Ra2ScZrO6 (space group P2_1/c, No. 14) | ML-DFT (r2SCAN) | predicted band-gap energy 0.00 eV
In0.3125Ga0.6875As0.4375P0.5625/Si0.75Ge0.25 on Si0.71875Ge0.28125(001) | ML-HSE06+SOC (remark: this method failed a lab check) | VBO (first layer relative to the second layer) 0.07 eV
Y(10-10)/1L-SnSe2 | ML-r2SCAN+rVV10 with HSE06 band edges (remark: this method failed a lab check) | Schottky barrier to the conduction band 0.24 eV
Zr3AlC (space group Cmcm, No. 63), (130)-oriented surface | an ML model of the study of adsorption in HSE06 (starting from r2SCAN's structures) | hybrid-DFT (HSE06) adsorption energy for *H -1.35 eV
NiAl(110) on PdSi(111) (MnP structure) | ML-r2SCAN+rVV10 (remark: this method failed a lab check) | work of separation 2.68 J/m^2
Ru5AlSi4 (space group P4/mmm, No. 123) | ML-DFT (r2SCAN) | formation energy from the elements -0.70 eV atom⁻¹
Ca6Zn2Al (space group Amm2, No. 38) | ML-DFT (r2SCAN) | predicted band-gap energy 0.00 eV
SnTa4Se8 (space group P6_3/mmc, No. 194), neutral Se monovacancy, Se-rich limit | ML-DFT (r2SCAN) | ΔEf 3.25 eV
Y3Ni5Si (space group Imma, No. 74) | ML-DFT (r2SCAN) | B0 121 GPa
Pt3Ag2P (space group P4_332, No. 212) | ML-DFT (r2SCAN) | B0 175 GPa
AuNb2S6 (space group C2/m, No. 12) | ML-DFT (r2SCAN) | predicted band-gap energy 0.00 eV
Ni7Pt4Te (space group P4/mmm), (001) surface | ML-RPBE | H adsorption energy (RPBE) -0.02 eV
bilayer Sb2SSe2 | ML-r2SCAN+rVV10 (remark: this method failed a lab check) | work of separation 0.300 J/m^2
lithium zinc orthophosphate (space group R3, No. 146), neutral O monovacancy, O-rich limit | ML-DFT (r2SCAN) | ΔEf 4.75 eV
CuPd(110) deposited on Ta2C(01−12) | ML-r2SCAN+rVV10 (remark: this method failed a lab check) | work of separation 3.88 J/m^2
Ta5Si3/InGaP2(110) Schottky junction | ML-r2SCAN with HSE06 band edges (remark: this method failed a lab check) | Schottky barrier to the conduction band 0.77 eV
CaCu3Ge2Se2O12 (space group C2, No. 5), T = 300 K | ML-DFT (r2SCAN) | isotope-pure lattice thermal conductivity (LTC) 2.76 W/m-K
interface between Al3Pt and a-Al2O3, interfacial oxygen 4.5 nm⁻² | ML-DFT (r2SCAN) (remark: a learned potential made the glass) | work per unit area to separate the interface without relaxation 2.67 J/m^2
ordered CdTe0.25S0.75 (space group Pmn2_1, No. 31) | ML-HSEsol | total (electronic + ionic) dielectric constant 8.9
NiB4O7 (space group Ama2, No. 40), (110)-oriented surface, from the bulk band edges | ML-r2SCAN+U | E_vac − E_VBM 7.72 eV
BeGa3As3S (space group Pmn2_1, No. 31), (010)-oriented surface | ML-DFT (r2SCAN) | E_vac − E_VBM 5.18 eV
interface between crystalline TaWC2 and a-ZrO2, interfacial oxygen 7 nm⁻² | ML-DFT (r2SCAN) (remark: a learned potential made the glass) | work per unit area to separate the interface without relaxation 2.68 J/m^2
magnesium selenide (space group Cmmm, No. 65) | ML-DFT (r2SCAN) | direction-averaged phonon thermal conductivity of the isotopically pure crystal at 300 K from the Boltzmann transport equation with r2SCAN 6.1 W/m-K
CuCo2Ni2 (space group P4/mmm), (111) surface | ML-RPBE | O adsorption energy (RPBE) 0.08 eV